Rough figures, taken from calculations and perturbed at random.

Question: For the Sb-doped a-Ti₀.₃₃Si₀.₆₇/Si contact (sample 2, dopant on Si site 1 in the film, coordination 2 Ti + 3 Si), what is the ΔE_seg (bulk reference) in approximate HSE06 with spin–orbit coupling? Answer: -1.07 eV.
When the O–vacancy pair moving on the Se sublattice in bulk 2H-WSe₂ (charge state 0) is treated with approximate HSE06, the energy of the highest saddle point for an impurity jump is 3.67 eV.
The value we adopt for the approximate HSE06 energy change on moving the impurity from the interior of GaN to the interior of Al₀.₂₅Ga₀.₇₅N of Cd incorporated on Al or Ga sites at the Al₀.₂₅Ga₀.₇₅N/GaN(0001) heterojunction interface (2.85×10¹⁴ per cm²) is 0.0 eV.
What does approximate r²SCAN+rVV10 with HSE06 band edges give for the valence band offset of ZrNCl with respect to BiOCl of a BiOCl/ZrNCl heterobilayer (remark: this method failed a lab check: barrier for holes)? 0.89 eV.
Q: What is the approximate HSE06 energy of the highest saddle point for an impurity jump for Ga migration by the vacancy mechanism in Sc2O3 (Ia-3, bixbyite, on Sc's site, paired with a vacancy of Sc, charge -3)? A: about 1.9 eV.
Applied to C_{N} in sinoite (Si₂N₂O), approximate HSE06 gives the acceptor level (0/-1) below E_c as about 3.99 eV.
Estimated E_m in the (0 0 1) plane for the Pt–vacancy pair moving on the Ru sublattice in hcp Ru (approximate r2SCAN): 1.94 eV.
The approximate HSE06 number for the E_bind (positive if bound) for B_{Si}⁻¹ + B_{Si}⁻¹ -> (B_{Si}–B_{Si})⁻² of the B_{Si}–B_{Si} center in beta-Si₃N₄ (P6₃/m, no. 176) is -0.87 eV.
For a system consisting of Al with Mo in solid solution (750 K), the approximate r2SCAN ΔE_seg (deepest site) is about -0.25 eV.
Estimated donor level (+1/0) above E_v for Sc on Mg's site next to a vacancy of O in MgO (Fm-3m) (approximate PBE0): about 5.93 eV.
Result for As on N's site next to interstitial Ga in wurtzite GaN (P63mc), approximate r2SCAN level, E_bind (positive if bound) for As_{N}⁰ + Gaᵢ⁺¹ -> (As_{N}–Gaᵢ)⁺¹: about 0.6 eV.
The approximate r2SCAN functional places the segregation energy from bulk Si₀.₇₅Ge₀.₂₅ for F as an interstitial at the interface of Si0.75Ge0.25 on Si(110) (0.6×10¹⁴ per cm²) (remark: the alloy is an ordered stand-in) at about 0.1 eV.
The approximate HSE06 data give the E_bind (positive if bound) for neutral defects for Al on Zr's site next to Y on Zr's site in HfZrO4 (Pc, an ordered alloy) as 1.59 eV.
For the triple acceptor level (-2/-3) below E_c of the Cu_{Ga}–Si_{As} center in zinc-blende GaAs (F-43m, no. 216) (remark: Cu_Ga–Si_As can rearrange into a lower defect), approximate HSE06 yields about -0.66 eV.
